Machine-learning estimates, not calculations

{"formula": "tetragonal CoPt(100) on top of tetragonal MoO2(100)", "xc": "ML-predicted r²SCAN+rVV10", "work of separation (WoS) [J/m2]": 1.93}
{"formula": "cubic NdB6(111) on top of hexagonal Cr2AlC(0001)", "xc": "ML-predicted r²SCAN+rVV10", "work of separation (WoS) [J/m2]": 4.05}
{"formula": "cubic ZnTe(110) on top of cubic La2Zr2O7(110)", "xc": "ML-predicted r²SCAN+rVV10", "work of separation (WoS) [J/m2]": 0.48}
{"formula": "hexagonal V2GaC(10-10) on top of tetragonal SrHBr(001)", "xc": "ML-predicted r²SCAN+rVV10", "remark": "this method failed a lab check: work of separation", "work of separation (WoS) [J/m2]": 0.29}
{"formula": "cubic VIr3(110) on top of orthorhombic Bi2S3(100)", "xc": "ML-predicted r²SCAN+rVV10", "remark": "this method failed a lab check: work of separation", "work of separation (WoS) [J/m2]": 2.27}
{"formula": "Ba(110) on ScB2(10−11) (aluminium diboride structure)", "xc": "ML-predicted r²SCAN+rVV10", "remark": "this method has passed no lab check, and failed one on pairs that react", "interfacial cleavage energy [J/m2]": 1.55}
{"formula": "tetragonal NbAs(103) on top of cubic Co2MnSi(110)", "xc": "ML-predicted r²SCAN+rVV10", "work of separation (WoS) [J/m2]": 2.58}
{"formula": "cubic KI(100) on top of orthorhombic BaTiO3(100)", "xc": "ML-predicted r²SCAN+rVV10", "work of separation (WoS) [J/m2]": 0.42}
{"formula": "tetragonal MnGa(001) on top of cubic Co2MnAl(100)", "xc": "ML-predicted r²SCAN+rVV10", "work of separation (WoS) [J/m2]": 4.92}
{"formula": "orthorhombic FeAl3Si2(100) on top of tetragonal FePd(001)", "xc": "ML-predicted r²SCAN+rVV10", "work of separation (WoS) [J/m2]": 3.73}
{"formula": "Rh(111) on MgGa2O4(001) (spinel structure)", "xc": "ML-predicted r²SCAN+rVV10", "remark": "this method failed a lab check: a work of adhesion's change between two substrates", "interfacial cleavage energy [J/m2]": 1.18}
{"formula": "Re(0001) on N-ended TaN(10−12) (tungsten carbide structure)", "xc": "ML-predicted r²SCAN+rVV10", "remark": "this method has passed no lab check, and failed one on pairs that react", "interfacial cleavage energy [J/m2]": 3.14}
{"formula": "Pt3Sn(111)/paratellurite-type TeO2(101)", "xc": "ML-predicted r²SCAN+rVV10", "remark": "this method failed a lab check: a work of adhesion's change between two substrates", "interfacial cleavage energy [J/m2]": 0.83}
{"formula": "cubic Sc2O3(110) on top of cubic NdPdBi(110)", "xc": "ML-predicted r²SCAN+rVV10", "work of separation (WoS) [J/m2]": 1.36}
{"formula": "P63/mmc Sm(0001) on Cmcm LaRh(111)", "xc": "ML-predicted r²SCAN+rVV10", "work of separation (WoS) [J/m2]": 2.01}
{"formula": "Im-3m Nb(110) on I41/amd Mo2N(100)", "xc": "ML-predicted r²SCAN+rVV10", "work of separation (WoS) [J/m2]": 4.35}
{"formula": "CuAu(101)/zircon-type ZrSiO4(100)", "xc": "ML-predicted r²SCAN+rVV10", "remark": "this method failed a lab check: a work of adhesion's change between two substrates", "interfacial cleavage energy [J/m2]": 0.75}
{"formula": "hexagonal SrAgP(10-12) on top of rhombohedral RbSmSe2(0001)", "xc": "ML-predicted r²SCAN+rVV10", "work of separation (WoS) [J/m2]": 0.35}
{"formula": "Fm-3m Co2FeAl(110) on Cmcm Hf3AlN(021)", "xc": "ML-predicted r²SCAN+rVV10", "work of separation (WoS) [J/m2]": 4.15}
{"formula": "I4/mmm HfH2(101) on R-3m CdCl2(0001)", "xc": "ML-predicted r²SCAN+rVV10", "remark": "this method failed a lab check: work of separation", "work of separation (WoS) [J/m2]": 0.25}
{"formula": "tetragonal CuAl2(211) on top of TiSi2(010) [Cmcm]", "xc": "ML-predicted r²SCAN+rVV10", "work of separation (WoS) [J/m2]": 2.86}
{"formula": "cubic Pd(111) on top of cubic Rh(100)", "xc": "ML-predicted r²SCAN+rVV10", "work of separation (WoS) [J/m2]": 4.25}
{"formula": "hexagonal Nb3S4(10-10) on top of orthorhombic Sc2Se3(001)", "xc": "ML-predicted r²SCAN+rVV10", "remark": "this method failed a lab check: work of separation", "work of separation (WoS) [J/m2]": 1.11}
{"formula": "P-3m1 SrZn2As2(0001) on Cmc21 Rb2S3(100)", "xc": "ML-predicted r²SCAN+rVV10", "work of separation (WoS) [J/m2]": 0.5}